Output of a DFT surrogate for materials that may not exist (not first-principles results).

compound, symmetry, functional, remark, result
LiAlMo2N4, Pnnm, ML-DFT-r2SCAN, without LO-TO splitting, maximum zone-center phonon frequency (no LO-TO splitting) 798 cm⁻¹
CsLu4Ga5W2O20, P-3m1, "ML-r2SCAN, quasi-harmonic to first order", -, r²SCAN orientation-averaged coefficient of linear thermal expansion at 300 K 7 ×10⁻⁶ K⁻¹